Ca2Sn in Pnma, Fe on Ca's site, in the growth that favours it most; ML-r²SCAN with HSE06 band edges (remark: further charges may be stable); E_f(q = -1, E_F = E_VBM) 1.88 eV
MgCdZn2Se4 in I-42m, interstitial H, in the growth that favours it most; ML-r²SCAN+rVV10 with HSE06 band edges (remark: further charges may be stable); E_f(q = -1, E_F = E_VBM) 3.89 eV
MgHg3Te4 in P-43m, H_i center, in the growth limit that most favours this defect; ML-r²SCAN+rVV10 with HSE06 band edges (remark: further charges may be stable); E_f(q = -1, E_F = E_VBM) 2.94 eV
RbNaAgBi in P21/m, Ag on Bi's site, in the growth that favours it most; ML-r²SCAN with HSE06 band edges (remark: further charges may be stable); E_f(q = -1, E_F = E_VBM) 1.89 eV
AGGS in I-4, Sr_Ag center, in the growth limit that most favours this defect; ML-r²SCAN with HSE06 band edges (remark: further charges may be stable); E_f(q = -1, E_F = E_VBM) 4.82 eV
aluminum orthovanadate in P-1, Au_V center, in the growth limit that most favours this defect; ML-r²SCAN with HSE06 band edges (remark: further charges may be stable); E_f(q = -1, E_F = E_VBM) 6.97 eV
AgHg2AlTe4 in I-42m, As_Al center, in the growth limit that most favours this defect; ML-r²SCAN+rVV10 with HSE06 band edges (remark: further charges may be stable); E_f(q = -1, E_F = E_VBM) 2.20 eV
CaGa2As2 in R-3m, O_As center, in the growth limit that most favours this defect; ML-r²SCAN with HSE06 band edges (remark: further charges may be stable); E_f(q = -1, E_F = E_VBM) 1.86 eV
NdCuS2 in P21/c, interstitial H, in the growth that favours it most; ML-r²SCAN with HSE06 band edges (remark: further charges may be stable); E_f(q = -1, E_F = E_VBM) 3.08 eV
CaLaGa3S7 in P2_1, Cu_Ga center, in the growth limit that most favours this defect; ML-r²SCAN with HSE06 band edges (remark: further charges may be stable); E_f(q = -1, E_F = E_VBM) 2.44 eV
Ag2GaAlSe4 in I-4, V_Ga center, in the growth limit that most favours this defect; ML-r²SCAN+rVV10 with HSE06 band edges (remark: further charges may be stable); E_f(q = -1, E_F = E_VBM) 2.78 eV
LuSbO4 in I4_1/a, Lu_i center, in the growth limit that most favours this defect; ML-r²SCAN with HSE06 band edges (remark: further charges may be stable); E_f(q = -1, E_F = E_VBM) 10.48 eV
chalcopyrite MgSiSb2, Sb_Si center, in the growth limit that most favours this defect; ML-r²SCAN with HSE06 band edges (remark: further charges may be stable); E_f(q = -1, E_F = E_VBM) 2.22 eV
Na2SeO3 in P-3, P on Se's site, in the growth that favours it most; ML-r²SCAN with HSE06 band edges (remark: further charges may be stable); E_f(q = -1, E_F = E_VBM) 5.37 eV
Tl2ZnSiB2O7 in Cm, Be_B center, in the growth limit that most favours this defect; ML-r²SCAN with HSE06 band edges (remark: further charges may be stable); E_f(q = -1, E_F = E_VBM) 2.81 eV
SrCaP2 in P-62m, Si_P center, in the growth limit that most favours this defect; ML-r²SCAN+rVV10 with HSE06 band edges (remark: further charges may be stable); E_f(q = -1, E_F = E_VBM) 2.87 eV
MgZn4S5 in I-4, interstitial S, in the growth that favours it most; ML-r²SCAN+rVV10 with HSE06 band edges (remark: further charges may be stable); E_f(q = -1, E_F = E_VBM) 5.43 eV
Ca3Al2N4 in C2/c, Tb_Ca center, in the growth limit that most favours this defect; ML-r²SCAN with HSE06 band edges (remark: further charges may be stable); E_f(q = -1, E_F = E_VBM) 5.41 eV
NaLiBi2Se4 in P2/m, Sr_Na center, in the growth limit that most favours this defect; ML-r²SCAN+rVV10 with HSE06 band edges (remark: further charges may be stable); E_f(q = -1, E_F = E_VBM) 2.83 eV
Mg5SeS4 in I4/mmm, Ge_S center, in the growth limit that most favours this defect; ML-r²SCAN with HSE06 band edges (remark: further charges may be stable); E_f(q = -1, E_F = E_VBM) 4.60 eV
YAgSiS4 in P2_1/m, Y_i center, in the growth limit that most favours this defect; ML-r²SCAN with HSE06 band edges (remark: further charges may be stable); E_f(q = -1, E_F = E_VBM) 7.68 eV
Ba2LiPaTeO7 in P2_1/c, H_i center, in the growth limit that most favours this defect; ML-r²SCAN with HSE06 band edges (remark: further charges may be stable); E_f(q = -1, E_F = E_VBM) 4.28 eV
Ba3PbO4 in C2/m, interstitial O, in the growth that favours it most; ML-r²SCAN with HSE06 band edges (remark: further charges may be stable); E_f(q = -1, E_F = E_VBM) 2.82 eV
Mg2CdZnSe4 in I-42m, Sn_Se center, in the growth limit that most favours this defect; ML-r²SCAN+rVV10 with HSE06 band edges (remark: further charges may be stable); E_f(q = -1, E_F = E_VBM) 5.08 eV